Learned estimates of DFT results for materials that may not exist (not calculations)

Task: estimate the ML-r2SCAN+rVV10 result for monoclinic Cd2CuBi (space group P2_1/m).
Answer: absorptive part of the interband relative permittivity at 1.25 eV 45.5

Q: What does ML-r2SCAN+rVV10 give for monoclinic Sr2ZnNiN (space group P2_1/m)?
A: The absorptive part of the interband relative permittivity at 1.25 eV is 9.1.

Task: estimate the ML-DFT-r2SCAN result for cubic MnInCo2 (space group Im-3m).
Answer: absorptive part of the interband relative permittivity at 1.25 eV 16.9

Q: What does ML-DFT-r2SCAN give for hexagonal Mo6Pb2P (space group P-62m)?
A: The absorptive part of the interband relative permittivity at 1.25 eV is 36.9.